These calculated values have been blurred a little, so none is exact.

For diffusion of the Zr_Sn-v_Sn complex in rutile tin dioxide (4- charge state), approximate HSE06 gives the peak energy of the highest guest-atom jump as 3.7 eV.
Applied to a Li dopant on a Zn site neighboring a Na dopant on a Zn site in wurtzite zinc oxide, approximate PBE0 gives the (−/2−) thermodynamic transition level above the valence band edge as about 1.8 eV.
Here the minimum computed energy of the pair at 4.56 Å relative to the pair at its shortest separation (total charge -1) for a Ca dopant on a Zr site neighboring a Ta dopant on a Zr site in baddeleyite (zirconium dioxide) is given by approximate r2SCAN as about 0.5 eV.
For the monoclinic Y2SiO5(10-1)/cubic BeS(111)B heterojunction, approximate r2SCAN+rVV10 with HSE06 band edges gives the conduction band offset (Y2SiO5 relative to BeS) as -0.81 eV.
Using approximate HSE06 + spin-orbit coupling, we find that the conduction band offset (Al0.875Ga0.125P0.8125Sb0.1875 relative to GaAs) for GaAs/Al0.875Ga0.125P0.8125Sb0.1875 on GaAs(001) is about -0.2 eV.
This section concerns the Si0.5Ge0.5/Si(111) interface containing Li interstitials (1.95×10¹⁴ cm⁻²) (remark: the alloy is an ordered stand-in), whose ΔE_seg (bulk Si → interface) in approximate HSE06 is -0.03 eV.
For reference, the approximate r2SCAN migration energy (E_m) for three-dimensional transport for interstitial Sn (Sn_i) diffusion in cuprite copper(I) oxide (neutral charge state) (remark: The lowest form's or the saddle's largest moves, in the smaller cell and then in HSE06, add up to over 0.8 Å, so HSE06's value is less sure) is 0.8 eV.
For the conduction band offset (Si0.71875Ge0.28125 relative to Si0.875Sn0.125) for the SiSn (12.5% Sn)/SiGe (28.125% Ge) interface on a (001) Si substrate, the approximate HSE06 + spin-orbit coupling value is -0.03 eV.
Density functional theory with approximate r2SCAN+rVV10 with HSE06 band edges puts the conduction band offset (LaOCl relative to antimonene) for the LaOCl/antimonene vdW heterojunction at 0.74 eV.
The value we adopt for the approximate HSE06 E_bind for neutral defects (positive means attraction) of a substitutional In impurity neighboring Cr in an interstitial position in diamond cubic silicon is 1.7 eV.
Entry for He migration by the interstitial mechanism in HfSiO4 (I41/amd, zircon-type, charge 0): approximate HSE06 migration barrier along [0 0 1] = 0.27 eV.
The approximate PBE0 result for the (+/0) thermodynamic transition level above the valence band edge of a Hf dopant on an In site neighboring F in an interstitial position in monoclinic InGaZnO4 (IGZO) (#10, alloy with ordered site occupancy) (remark: the host may rearrange around Hf_In–F_i(+1); Hf_In–F_i can rearrange into a lower defect) is 0.8 eV.
When the Zn0.75Cd0.25S0.0625Te0.9375/ZnTe interface on a (001) ZnTe substrate is treated with approximate HSE06 + spin-orbit coupling, the valence band offset (Zn0.75Cd0.25S0.0625Te0.9375 relative to ZnTe) is 0.43 eV.
